Estimates for ideal, clean interfaces

formula, method, remark, work of separation [J/m²]
cubic ThN (100) deposited on scheelite-type CaZnF4 (001), ML-estimated r2SCAN+rVV10, this method failed a lab check: work of separation, 1.51
MoSi2-type TaNi2 (110) deposited on cubic SrPd2 (100), ML-estimated r2SCAN+rVV10, -, 2.95
monoclinic MnPS3 (001) deposited on cubic Cs2GeF6 (111), ML-estimated r2SCAN+rVV10, -, 0.22
Fm-3m Au(111) on Cmcm Y3Ge4(001), ML-estimated r2SCAN+rVV10, -, 2.3
TaN (10-10) (P-62m) deposited on antiperovskite Ti3AlN (111), ML-estimated r2SCAN+rVV10, -, 6.04
orthorhombic Zr2Se (100) deposited on hexagonal Be (10-10), ML-estimated r2SCAN+rVV10, -, 2.15
cubic LaPd3 (110) deposited on loellingite FeAs2 (101), ML-estimated r2SCAN+rVV10, this method failed a lab check: work of separation, 2.5
film of Mo (110) on IrO2 (101) (rutile type), ML-estimated r2SCAN+rVV10, "this method has passed no lab check, and failed one on pairs that react", 4.95
hexagonal SrAg5 (0001) deposited on monoclinic BiO2 (100), ML-estimated r2SCAN+rVV10, this method failed a lab check: work of separation, 2.59
trigonal Ta2C (10-10) deposited on hexagonal CdS (10-10), ML-estimated r2SCAN+rVV10, this method failed a lab check: work of separation, 2.62
orthorhombic Hf3AlN (001) deposited on cubic SrPd2 (100), ML-estimated r2SCAN+rVV10, -, 3.03
fcc Cu (111) deposited on rhombohedral RbTmO2 (0001), ML-estimated r2SCAN+rVV10, this method failed a lab check: work of separation, 0.42
rock-salt NdSb (100) deposited on stannite Cu2CdGeTe4 (001), ML-estimated r2SCAN+rVV10, this method failed a lab check: work of separation, 0.95
antifluorite Li2O (111) deposited on orthorhombic SiS2 (100), ML-estimated r2SCAN+rVV10, -, 0.19
tetragonal BaTiO3 (110) deposited on rhombohedral SrCN2 (11-20), ML-estimated r2SCAN+rVV10, -, 1.08
fluorite-type PtIn2 (111) deposited on fcc Pt (111), ML-estimated r2SCAN+rVV10, -, 2.76
orthorhombic antiperovskite Sr3SiO (100) deposited on perovskite KMgH3 (110), ML-estimated r2SCAN+rVV10, -, 0.58
cubic PbS (100) deposited on α-Li3N (10-10), ML-estimated r2SCAN+rVV10, -, 0.89
α-Pa (110) deposited on cubic TmAu (110), ML-estimated r2SCAN+rVV10, -, 2.82
Pm-3n W(111) on P-3m1 Pd3P2S8(0001), ML-estimated r2SCAN+rVV10, this method failed a lab check: work of separation, 2.88
cubic FeCo (110) deposited on body-centered tetragonal In (101), ML-estimated r2SCAN+rVV10, -, 2.49
L12 NbIr3 (111) deposited on rhombohedral Bi (01-12), ML-estimated r2SCAN+rVV10, -, 2.63
rutile IrO2 (100) deposited on tetragonal Sn (100), ML-estimated r2SCAN+rVV10, -, 2.18
hexagonal Zn (0001) deposited on trigonal Zr5Te6 (10-11), ML-estimated r2SCAN+rVV10, -, 0.65